Rough figures, taken from calculations and perturbed at random

* 4H-SiC (space group P63mc), C substituting for Si paired with the B-on-Si substitution at nearest-neighbour distance: approximate HSE06 E_B (neutral) 0.74 eV